At the ML-r²SCAN level, AuP₃ (Im3̄, #204) shows a ρ(300 K) of 63 micro-ohm cm.